Q: What does ML-HSE06+SOC give for the interface of In0.75Al0.25As with In0.6875Al0.125Ga0.1875P grown on InP(110) (remark: this method failed a lab check)?
A: The electron barrier from the first layer into the second is 0.15 eV.